Machine-learning estimates, not calculations

bixbyite In2O3, complex of Hf on the In site and an In vacancy
functional: ML-HSE06
remark: shallow levels aren't counted
energy of the +1/-2 transition below the conduction band bottom: 0.86 eV